Estimated by a model fitted to DFT

estimated hybrid DFT (HSE06) run on m-HfO₂, Al_Hf-Cuᵢ pair (remark: shallow levels aren't counted) finished: (+1/0) donor level above the valence band = 2.87 eV
estimated hybrid DFT (HSE06) run on β-Ga₂O₃ [No. 12], migration of the N interstitial, q=-1 finished: migration barrier = 1.47 eV
surrogate hybrid DFT (HSE06) run on C [No. 227], Mg_C-Pd_C pair (remark: shallow levels aren't counted) finished: (0/-1) acceptor level above the valence band = 3.42 eV
ML-predicted hybrid DFT (HSE06) run on α-quartz SiO₂, Sn_Si-V_O pair finished: Eb for (Sn_Si–V_O)[-2] formed from Sn_Si[-1] + V_O[-1] (positive if bound) = 2.14 eV
ML-hybrid DFT (HSE06) run on tetragonal SnO, Na_Sn-Beᵢ pair finished: Eb for (Na_Sn–Beᵢ)[+1] formed from Na_Sn[-1] + Beᵢ[+2] (positive if bound) = 0.9 eV
ML-estimated hybrid DFT (HSE06) run on bixbyite In₂O₃ [No. 206], Na_In-Sr_In pair (remark: shallow levels aren't counted) finished: (-1/-2) double acceptor level above the valence band = 1.52 eV
ML-estimated DFT (r2SCAN) run on Ge [Fd-3m], Ru migration by the vacancy mechanism, diamond-cubic, on Ge's site, paired with a vacancy of Ge, charge +2 finished: migration barrier = 1.67 eV
ML-hybrid DFT (HSE06) run on tetragonal SrTiO3 [I4/mcm], N on O's site next to P on O's site finished: Eb for (N_O–P_O)[+6] formed from N_O[+1] + P_O[+5] (positive if bound) = 1.25 eV
ML-estimated hybrid DFT (HSE06) run on zinc-blende GaSb [F-43m], Ga on Sb's site next to interstitial vanadium (V, which isn't a vacancy) (remark: shallow levels aren't counted) finished: (0/-1) acceptor level above the valence band = 0.17 eV
ML-predicted hybrid DFT (HSE06) run on quartz-type GeO₂, Sn_Ge-Beᵢ pair finished: Eb for (Sn_Ge–Beᵢ)[+2] formed from Sn_Ge[0] + Beᵢ[+2] (positive if bound) = 0.13 eV
surrogate hybrid DFT (HSE06) run on wurtzite ZnO [P63mc], Mo on Zn's site next to interstitial H finished: Eb for (Mo_Zn–Hᵢ)[+2] formed from Mo_Zn[+1] + Hᵢ[+1] (positive if bound) = -0.46 eV
ML-estimated hybrid DFT (HSE06) run on 4H-SiC, Be_Si-Crᵢ pair (remark: shallow levels aren't counted) finished: (+1/0) donor level above the valence band = 0.53 eV
surrogate hybrid DFT (HSE06) run on HfZrO₄ [No. 7], Al_Zr-Fe_Zr pair, an ordered alloy (remark: shallow levels aren't counted) finished: (+1/0) donor level above the valence band = 0.85 eV
ML-predicted hybrid DFT (HSE06) run on hexagonal La2O3 [P-3m1], Hf on La's site next to interstitial Cr finished: Eb for neutral defects (positive if bound) = 0.92 eV
ML-predicted hybrid DFT (HSE06) run on diamond cubic Si [Fd-3m], interstitial Co next to interstitial N (remark: shallow levels aren't counted) finished: (+1/0) donor level above the valence band = 0.19 eV
estimated hybrid DFT (HSE06) run on cuprite (Cu₂O), Lu_Cu-V_O pair finished: Eb for (Lu_Cu–V_O)[+2] formed from Lu_Cu[+2] + V_O[0] (positive if bound) = 0.19 eV